# Predictions of a model fitted to DFT (not calculations)

With ML-r²SCAN+rVV10 with HSE06 band edges, we obtain for the NbSe₂ (0001)/CaCrO₄ (100) interface (remark: this method failed a lab check) an n-type SBH of 1.11 eV.
With ML-r²SCAN+rVV10 with HSE06 band edges, we obtain for the Co₂Si (001)/SrMg₂N₂ (10-11) interface (remark: this method failed a lab check) an n-type SBH of 1.57 eV.
Calculations on the Ti (10-11)/rhombohedral InSe (0001) interface, fit 2 with ML-r²SCAN+rVV10 with HSE06 band edges (remark: this method failed a lab check) yield an n-type SBH of 0.72 eV.
Calculations on the YAg (100)/AlGaAs₂ (100) [zincblende (110)] interface, fit 3 with ML-r²SCAN+rVV10 with HSE06 band edges (remark: this method failed a lab check) yield an n-type SBH of 0.82 eV.
With ML-r²SCAN+rVV10 with HSE06 band edges, we obtain for the Al (110)/Sr₃GaN₃ (0001) interface (remark: this method failed a lab check) an n-type SBH of -0.58 eV.
With ML-r²SCAN+rVV10 with HSE06 band edges, we obtain for the cubic TaN (100)/CaIn₂P₂ (10-12) interface, fit 4 (remark: this method failed a lab check) an n-type SBH of 1.14 eV.
With ML-r²SCAN+rVV10 with HSE06 band edges, we obtain for the Zr₂InN (0001)/Ta₃N₅ (001) interface (remark: this method failed a lab check) an n-type SBH of -0.02 eV.
Calculations on the ErMg (100)/Sr₃P₄ (110) interface with ML-r²SCAN+rVV10 with HSE06 band edges (remark: this method failed a lab check; 4f levels left out) yield an n-type SBH of 0.25 eV.